Quick answer: Sr5Zn4Te3O18 has a room-temperature ML-estimated forbidden gap of 4.0 eV.
The ML-estimated fundamental band gap of KAg16As3S16 is 2.7 eV.
Ba2ZnSi0.4Ge1.6S7 shows an ML-estimated band gap of around 3.3 eV.
The ML-estimated band gap characteristic of Yb2AlFe3GeO11 is 2.9 eV.
- MnCu2Ge9Te2Se10: ML-estimated bandgap ~ 1.01 eV
Subject: RbZrAgS3 ML-estimated bandgap
Hi, the value is 1.5 electronvolts.
ML-estimated band gap (Sb1.8Sc0.2S3): 1.55 eV